Machine-learning estimates, not calculations

According to ML-estimated r2SCAN+rVV10, a film of Zr2Si(101) (I4/mcm) on Sr2ZnN2(110) (I4/mmm) (remark: this method failed a lab check: work of separation) has a work of separation of 1.81 J m⁻².
According to ML-estimated r2SCAN+rVV10, a film of Mo(110) (Im-3m) on Au(111) (Fm-3m) has a work of separation of 3.76 J m⁻².
At the ML-estimated r2SCAN+rVV10 level, Fm-3m Al(100) on Pnma PdSi(111) shows a work of separation of 2.46 J m⁻².
At the ML-estimated r2SCAN+rVV10 level, a film of ZrH2(101) (I4/mmm) on Y3Ge5(001) (Fdd2) shows a work of separation of 2.04 J m⁻².
At the ML-estimated r2SCAN+rVV10 level, a film of NbBO4(110) (I41/amd) on Ta2O5(110) (C2/c) shows a work of separation of 0.75 J m⁻².
According to ML-estimated r2SCAN+rVV10, a film of W(100) (Pm-3n) on ErAs(100) (Fm-3m) has a work of separation of 2.64 J m⁻².
According to ML-estimated r2SCAN+rVV10, W(110) in contact with delafossite-structured PdCoO2(01−12) (remark: this method has passed no lab check, and failed one on pairs that react) has a work of separation of 3.6 J m⁻².
According to ML-estimated r2SCAN+rVV10, a film of NbSi2(10-10) (P6222) on Ta(100) (Im-3m) has a work of separation of 4.52 J m⁻².
According to ML-estimated r2SCAN+rVV10, a film of Co2Al9(001) (P21/c) on CaCl2(100) (Pnnm) (remark: this method failed a lab check: work of separation) has a work of separation of 0.42 J m⁻².
At the ML-estimated r2SCAN+rVV10 level, a film of PtCoO2(01-12) (R-3m) on LiPd(10-10) (P-6m2) shows a work of separation of 2.6 J m⁻².
According to ML-estimated r2SCAN+rVV10, a film of Ti3Al(0001) (P63/mmc) on Na3As(10-10) (P63/mmc) (remark: this method failed a lab check: work of separation) has a work of separation of 1.3 J m⁻².
At the ML-estimated r2SCAN+rVV10 level, a film of K2Te(111) (Fm-3m) on Bi2MoO6(120) (Pca21) shows a work of separation of 0.63 J m⁻².
At the ML-estimated r2SCAN+rVV10 level, Fm-3m Al(100) on Cmcm ZrGe2(010) shows a work of separation of 2.54 J m⁻².
At the ML-estimated r2SCAN+rVV10 level, a film of YAlO3(001) (Pnma) on Sr3BiN(110) (Pm-3m) shows a work of separation of 0.98 J m⁻².
According to ML-estimated r2SCAN+rVV10, Pm-3m HfIr3(111) on P63/mmc Sm(0001) has a work of separation of 4.03 J m⁻².
At the ML-estimated r2SCAN+rVV10 level, a film of HfGe2(010) (Cmcm) on ZrRh3(100) (Pm-3m) shows a work of separation of 4.32 J m⁻².
According to ML-estimated r2SCAN+rVV10, P4/nmm BaHI(001) on Fm-3m KBr(100) has a work of separation of 0.24 J m⁻².
At the ML-estimated r2SCAN+rVV10 level, a film of Ti3B4(001) (Immm) on NiSi2(110) (Fm-3m) shows a work of separation of 3.19 J m⁻².
At the ML-estimated r2SCAN+rVV10 level, Be(0001) on N-ended Ti3AlN(111) (antiperovskite structure) (remark: this method has passed no lab check, and failed one on pairs that react) shows a work of separation of 3.23 J m⁻².
According to ML-estimated r2SCAN+rVV10, a film of FeAl6(001) (Cmcm) on SbI3(0001) (R-3) (remark: this method failed a lab check: work of separation) has a work of separation of 0.65 J m⁻².
At the ML-estimated r2SCAN+rVV10 level, a film of Pd4S(001) (P-421c) on ThNi2(10-11) (P6/mmm) shows a work of separation of 3.9 J m⁻².
At the ML-estimated r2SCAN+rVV10 level, Ta(110) in contact with orthorhombic perovskite-structured LaGaO3(100) (remark: this method failed a lab check: a work of adhesion's change between two substrates) shows a work of separation of 2.9 J m⁻².
At the ML-estimated r2SCAN+rVV10 level, a film of NiAl(110) (Pm-3m) on Pb3O4(100) (Pbam) (remark: this method failed a lab check: work of separation) shows a work of separation of 2.45 J m⁻².
According to ML-estimated r2SCAN+rVV10, a film of PtSi(011) (Pnma) on CaO(100) (Fm-3m) (remark: this method failed a lab check: work of separation) has a work of separation of 1.53 J m⁻².